Estimated by a model fitted to DFT

* monoclinic HfO2 (P21/c), Al occupying one Hf site adjacent to a vacancy on the Hf sublattice: estimated HSE06 energy released by the reaction Al_Hf(-1) + v_Hf(-2) → Al_Hf–v_Hf(-3) 0.76 eV
* quartz-type GeO2, Ti at a site normally held by Ge and P at a site normally held by O side by side: ML-predicted HSE06 association energy for P_O(-1) + Ti_Ge(0) → P_O–Ti_Ge(-1) 0.07 eV